compound, space group, case, functional, remark, result
Bi2 Se1 Te2, R3̄m, "vacant Bi site (Va_Bi), defect formation energy minimized over growth conditions", ML-r²SCAN+rVV10 with HSE06 band edges, further charges may be stable, formation energy with Fermi level in mid gap 1.2 eV
In4 O12 Sn3, P1, "vacant Sn site (Va_Sn), defect formation energy minimized over growth conditions", ML-r²SCAN with HSE06 band edges, further charges may be stable, formation energy with Fermi level in mid gap 6.1 eV
HfSi2O6, C2/c, Be on Si's site, "an ML model of the study of a defect (r²SCAN, against HSE06's band edges, with one trapped carrier's self-interaction removed)", further charges may be stable, "defect's formation energy in mid-gap, under the growth that favours it 1.0 eV"
dibismuth trimolybdenum dodecaoxide (Bi₂Mo₃O₁₂), P2₁/c, Br on the O site (Br_O), "an ML model of the study of a defect (r²SCAN, against HSE06's band edges, with one trapped carrier's self-interaction removed)", further charges may be stable, "defect's formation energy in mid-gap, under the growth that favours it 0.7 eV"
Lu3 O6 Sc1, R3̄, "Zr on the Lu site (Zr_Lu), defect formation energy minimized over growth conditions", ML-r²SCAN with HSE06 band edges, further charges may be stable, formation energy with Fermi level in mid gap -1.4 eV
beryllium silicon nitride (BeSiN₂), Pna2₁, "Eu on the Be site (Eu_Be), defect formation energy minimized over growth conditions", ML-r²SCAN with HSE06 band edges, further charges may be stable, formation energy with Fermi level in mid gap 4.1 eV
magnesium telluride (MgTe), P6₃mc, "F on the Te site (F_Te), defect formation energy minimized over growth conditions", ML-r²SCAN with HSE06 band edges, further charges may be stable, formation energy with Fermi level in mid gap 1.5 eV
Al1 As2 In1, P4̄m2, "Ag on the In site (Ag_In), defect formation energy minimized over growth conditions", ML-r²SCAN+rVV10 with HSE06 band edges, further charges may be stable, formation energy with Fermi level in mid gap 1.3 eV